These calculated values have been blurred a little, so none is exact.

Density functional theory with approximate r²SCAN puts the segregation energy from bulk In₀.₅Al₀.₅As for the copper interstitial at the interface between In₀.₅Al₀.₅As and the In₀.₅Ga₀.₅As(001) substrate (0.72×10¹⁴ per cm²) at 0.00 eV.
Checked the approximate r²SCAN segregation energy from bulk Al₀.₂₅Ga₀.₇₅As for the fluorine interstitial at the interface between Al₀.₂₅Ga₀.₇₅As and the GaAs(001) substrate (0.78×10¹⁴ per cm²) and got about -0.12 eV.
In the case of C replacing Ge or Si at the interface between Si₀.₇₅Ge₀.₂₅ and the Si(001) substrate (0.42×10¹⁴ per cm²) (remark: the alloy is an ordered stand-in), the segregation energy from bulk Si₀.₇₅Ge₀.₂₅ from approximate r²SCAN is 0.0 eV.
We consider substitutional P on the Ge site at the GaAs/Ge(001) interface (1.55×10¹⁴ per cm²), for which the approximate r²SCAN interface segregation energy E_seg with respect to bulk Ge is about -0.2 eV.
With approximate r²SCAN, the segregation energy from bulk GaAs for Ge in place of Al or Ga at the interface of AlAs on GaAs(001) (1.56×10¹⁴ per cm²) is -0.04 eV.
If you need the interface segregation energy E_seg with respect to bulk Si for C replacing Ge or Si at the interface between Si₀.₇₅Ge₀.₂₅ and the Si(110) substrate (1.19×10¹⁴ per cm²) (remark: the alloy is an ordered stand-in), approximate HSE06 gives about 0.0 eV.
As for Ga replacing Ge or Si at the interface between Si₀.₅Ge₀.₅ and the Si(110) substrate (1.19×10¹⁴ per cm²) (remark: the alloy is an ordered stand-in), the interface segregation energy E_seg with respect to bulk Si with approximate r²SCAN comes out at about -0.15 eV.
Estimated segregation energy from bulk Al₀.₂₅Ga₀.₇₅N for Mg in place of Al or Ga at the interface of Al0.25Ga0.75N on GaN(0001) (2.85×10¹⁴ per cm²) (approximate r²SCAN): about -0.1 eV.
We report the approximate r²SCAN segregation energy from bulk Si₀.₅Ge₀.₅ for the copper interstitial defect at the interface formed by Si₀.₅Ge₀.₅ on the (001) face of germanium (1.55×10¹⁴ per cm²) (remark: another sort of site lies lower; the alloy is an ordered stand-in) as 0.03 eV.
Here the interface segregation energy E_seg with respect to bulk Si for the chlorine interstitial defect at the interface formed by Si₀.₇₅Ge₀.₂₅ on the (001) face of silicon (1.69×10¹⁴ per cm²) (remark: the alloy is an ordered stand-in) is given by approximate r²SCAN as about -0.1 eV.
We report the approximate HSE06 interface segregation energy E_seg with respect to bulk Si for interstitial F at the Si/Si₀.₇₅Ge₀.₂₅(001) interface (1.66×10¹⁴ per cm²) (remark: the alloy is an ordered stand-in) as 0.01 eV.
The value we adopt for the approximate r²SCAN segregation energy from bulk In₀.₅Al₀.₅As of Bi_As at the In₀.₅Al₀.₅As/In₀.₅Ga₀.₅As(001) interface (1.44×10¹⁴ per cm²) is about -0.2 eV.
This section concerns S in place of Ge or Si at the interface of Si0.5Ge0.5 on Si(001) (1.69×10¹⁴ per cm²) (remark: the alloy is an ordered stand-in), whose interface segregation energy E_seg with respect to bulk Si in approximate r²SCAN is about -0.01 eV.
For Fe in place of Al or Ga at the interface of AlN on GaN(0001) (2.85×10¹⁴ per cm²), the segregation energy from bulk AlN at the approximate HSE06 level of theory is about -0.03 eV.
The approximate r²SCAN result for the segregation energy from bulk InP of Al in place of Ga or In at the interface of In0.5Ga0.5As on InP(001) (1.43×10¹⁴ per cm²) is about 0.02 eV.
